Estimated by a model fitted to DFT

ML-estimated r2SCAN+rVV10 predicts that a tetragonal Nb3Si2(100)/B2 HoMg(100) junction has a work of separation (WoS) of 3.14 J/m².
ML-estimated r2SCAN+rVV10 gives a cubic VH2(111)/hexagonal YGa2(10-11) junction a work of separation (WoS) of 1.89 J/m².
ML-estimated r2SCAN+rVV10 gives an orthorhombic Ag3Sn(001)/orthorhombic ZrSi(010) junction a work of separation (WoS) of 1.69 J/m².
ML-estimated r2SCAN+rVV10 predicts that a cubic Nb3Sn(110)/fcc Rh(100) junction has a work of separation (WoS) of 5.58 J/m².
ML-estimated r2SCAN+rVV10 gives the Ba(110)/Ta2O5(111) (B-type pentoxide type) interface (remark: this method failed a lab check: a work of adhesion's change between two substrates) an interfacial cleavage energy of 1.55 J/m².
ML-estimated r2SCAN+rVV10 predicts that a cubic ScAl3(100)/trigonal Sc2C(0001) junction has a work of separation (WoS) of 3.02 J/m².
ML-estimated r2SCAN+rVV10 predicts that a CsCl-type SmRh(111)/hexagonal Li3P(10-10) junction (remark: this method failed a lab check: work of separation) has a work of separation (WoS) of 1.65 J/m².
ML-estimated r2SCAN+rVV10 predicts that Cmcm ZrSi2(010) on Fd-3m Si(110) (remark: this method failed a lab check: work of separation) has a work of separation (WoS) of 2.87 J/m².
ML-estimated r2SCAN+rVV10 predicts that a tetragonal InGaP2(001) [zincblende (100)]/orthorhombic K2PtS2(001) junction has a work of separation (WoS) of 0.35 J/m².
ML-estimated r2SCAN+rVV10 predicts that a monoclinic HfTe3(001)/cubic ScAl3(100) junction has a work of separation (WoS) of 1.03 J/m².
ML-estimated r2SCAN+rVV10 predicts that a rhombohedral RbSmS2(0001)/hexagonal WS2(0001) junction has a work of separation (WoS) of 0.22 J/m².
ML-estimated r2SCAN+rVV10 gives a fcc Cu(100)/hexagonal Cr2AlC(10-10) junction a work of separation (WoS) of 2.41 J/m².
ML-estimated r2SCAN+rVV10 gives a cubic SrHg(110)/cubic La2O3(110) junction (remark: this method failed a lab check: work of separation) a work of separation (WoS) of 1.18 J/m².
ML-estimated r2SCAN+rVV10 predicts that Fm-3m LaS(100) on I4mm Pb2ZrTiO6(110) [perovskite (100)] (remark: this method failed a lab check: work of separation) has a work of separation (WoS) of 2.37 J/m².
ML-estimated r2SCAN+rVV10 predicts that a hexagonal Pd2Si(0001)/hexagonal MnAs(10-11) junction has a work of separation (WoS) of 2.17 J/m².
ML-estimated r2SCAN+rVV10 gives a hexagonal Tm(0001)/orthorhombic LaOS(110) junction (remark: this method failed a lab check: work of separation) a work of separation (WoS) of 2.87 J/m².